Rough figures, taken from calculations and perturbed at random

1. β-Si3N4, B on Si's site next to C on Si's site: approximate HSE06 association energy for B_Si(-1) + C_Si(-2) → B_Si–C_Si(-3) -0.6 eV
2. rock-salt MgO, vacancy left by a missing Mg atom with a single Mg vacancy as its nearest neighbour: approximate HSE06 (remark: v_Mg–v_Mg(-4) may not be converged) -3/-4 charge-state transition energy above the VBM 2.26 eV
3. hexagonal La2O3 [P-3m1], one Hf atom in place of a host La atom with the Si_La substitutional defect as its nearest neighbour: approximate HSE06 binding energy with the Fermi level at mid-gap 0.18 eV
4. monoclinic HfO2, Sn_Hf-O_i pair: approximate HSE06 position of the 0/-2 level above the VBM 2.39 eV
5. ZrSiO4 [I41/amd], complex of Al replacing a Si atom and Y replacing a Zr atom: approximate HSE06 ε(-1/-2) − E_V 1.39 eV
6. h-BN [P63/mmc], B_N-Si_B complex: approximate HSE06 +1/0 thermodynamic level (from VBM) 2.36 eV
7. tetragonal SrTiO3, Al at a site normally held by Ti and the O vacancy on neighbouring sites: approximate HSE06 (remark: sensitive to the host's soft mode; the perfect host can distort, which the reference lacks) complex binding energy, Al_Ti(0) + v_O(+2) → Al_Ti–v_O(+2) 0.18 eV
8. diamond, Ge atom occupying a C site paired with substitutional N on the C sublattice: approximate HSE06 binding energy evaluated at the valence band's top 1.16 eV
9. cuprite Cu2O, vacancy of Cu next to a vacancy of O: approximate HSE06 (remark: the host may rearrange around v_Cu(0)) binding energy (Fermi level at the valence band's top) 0.14 eV
10. 3C-SiC, As(i) [+1], unpaired electrons: 2: approximate r2SCAN (remark: If the spin changes on the way, to 0 unpaired electrons, the barrier in r2SCAN could be as low as 3.18 eV; If the spin changes on the way, to 0 unpaired electrons, the barrier in HSE06 could be as low as 3.10 eV) migration energy (in all three dimensions) 3.09 eV
11. rutile SnO2, Sb on Sn's site next to Zn on Sn's site: approximate HSE06 binding energy, neutral complex from neutral partners 2.3 eV
12. silicon, Bi_Si substitutional defect adjacent to one N atom in place of a host Si atom: approximate HSE06 binding energy (positive if they attract) (Bi_Si(+1) + N_Si(-1) → Bi_Si–N_Si(0)) 1.16 eV